{"compound": "CaMnS4Si", "space_group": "#15", "method": "ML-r2SCAN+rVV10 and r2SCAN", "electron–LO-phonon coupling constant αe": 2.8}